Wherever a method is named below, the value is a machine-learned estimate of what it would give, not a calculation or measurement. Some random noise has been added.

The surrogate r2SCAN+rVV10 relaxed interfacial work of separation for the Al(111)-on-N-ended Ti3AlN(001) interface carrying an amount of O equivalent to 0.21 ML (remark: this method has passed no lab check, and failed one on pairs that react) is 1.5 J/m².
The surrogate r2SCAN+rVV10 number for the relaxed work of separation of a layer of Cr(110) on a substrate of TiB(101) with H impurities at 1.2e15 cm⁻² sandwiched between them (remark: this method has passed no lab check, and failed one on pairs that react) is 2.32 J/m².
Next is Na(110) bonded to OsB2(110) with B impurities at 9.0e14 cm⁻² in between (remark: this method has passed no lab check, and failed one on pairs that react), where surrogate r2SCAN+rVV10 puts the work of adhesion (energy per area to part the interface into relaxed surfaces, leaving the impurity where the energy is lower) at 2.01 J/m².
Surrogate r²SCAN interfacial work of separation for the Au(001)/IrO2(100) interface after the addition of 2.4e14 atoms/cm² of Zr (remark: not checked against measurements): about 0.9 J/m².
The short answer is that the surrogate r²SCAN relaxed interfacial work of separation for TiC(110) coated with W(110), with F at 0.23 monolayer coverage at the boundary (remark: not checked against measurements) is 2.9 J/m².
Evaluating the relaxed film-substrate work of separation for the Cu3Au(111)/rutile-type TiO2(110) junction incorporating Zr impurities at 9.4e14 cm⁻² (remark: this method failed a lab check: a work of adhesion's change between two substrates) with surrogate r2SCAN+rVV10 gives 3.51 J/m².
Modelling Be(0001) on B-ended TaB2(0001) with an amount of H equivalent to 0.15 ML trapped beneath the film (remark: this method has passed no lab check, and failed one on pairs that react) with surrogate r2SCAN+rVV10, one finds that the film-substrate work of separation (including relaxation, with the impurity remaining on the surface where it is more stable) is 1.7 J/m².
Surrogate r2SCAN+rVV10 | Ru(0001) in contact with Zr-ended CaZrO3(010) across an interface containing 8.3 F atoms per square nanometre (remark: this method failed a lab check: a work of adhesion's change between two substrates) | interfacial work of separation | about 1.6 J/m²
For a system consisting of an interface holding 3.7e14 O atoms per square centimetre between Mg(0001) and V-ended V3Si(001) (remark: this method has passed no lab check, and failed one on pairs that react), the surrogate r2SCAN+rVV10 relaxed separation work (lower of the values for leaving the impurity on the film or on the substrate) is 1.71 J/m².
The short answer is that the surrogate r²SCAN relaxed interfacial work of separation for Co(0001) deposited over O at an areal density of 4.9 nm^-2 on WSi2(001) (remark: not checked against measurements) is about 2.5 J/m².
What does surrogate r2SCAN+rVV10 give for the relaxed interfacial work of separation of Pt(001) on PtCoO2(01-12) with 1.0e15 atoms/cm² of F trapped beneath the film (remark: this method has passed no lab check, and failed one on pairs that react)? 2.1 J/m².
The short answer is that the surrogate r2SCAN+rVV10 relaxed separation work for an overlayer of Sn(100) on C49-type TiSi2(010) with F at a dose of 4.0e14 cm^-2 at the buried interface (remark: this method has passed no lab check, and failed one on pairs that react) is about 0.94 J/m².
Here the interfacial work of separation for the W(110)/WC-ended W2C(110) interface after the addition of 8.8e14 Al atoms per square centimetre (remark: this method has passed no lab check, and failed one on pairs that react) is given by surrogate r2SCAN+rVV10 as 3.5 J/m².
With surrogate r²SCAN, the relaxed work of separation (impurity left on the energetically preferred surface) for the Tl(0001)-on-Li2SiO3(100) interface carrying Mg at 2.0 atoms per nm² (remark: not checked against measurements) is 0.3 J/m².
